AlCo5P in P4/mmm
functional: ML-r2SCAN
Im ε_inter at ħω = 1.5 eV: 30

NbRuPtIn in I-4m2
functional: ML-r2SCAN
Im ε_inter at ħω = 1.5 eV: 26

CaPd3Ag2 in P6/mmm
functional: ML-r2SCAN
Im ε_inter at ħω = 1.5 eV: 26

Pd5Bi2Sn6Nb in Fmm2
functional: ML-r2SCAN
Im ε_inter at ħω = 1.5 eV: 37

yttrium monotelluride in Fm-3m
functional: ML-r²SCAN+rVV10
Im ε_inter at ħω = 1.5 eV: 2.4

SnW4Nb5 in P4/mmm
functional: ML-r2SCAN
Im ε_inter at ħω = 1.5 eV: 38

Al18Mo2Mg3 in Fd-3m
functional: ML-r2SCAN
Im ε_inter at ħω = 1.5 eV: 49

AlNb in Cmcm
functional: ML-r2SCAN
Im ε_inter at ħω = 1.5 eV: 26

Li4BAs3 in I4mm
functional: ML-r2SCAN
Im ε_inter at ħω = 1.5 eV: 5.1

Ir5Zr4Mg in P4/mmm
functional: ML-r2SCAN
Im ε_inter at ħω = 1.5 eV: 19

Zr3Zn3Sn2 in Cmcm
functional: ML-r2SCAN
Im ε_inter at ħω = 1.5 eV: 22

Pt6Cr7Zn15Ti6 in Pmmm
functional: ML-r2SCAN
Im ε_inter at ħω = 1.5 eV: 32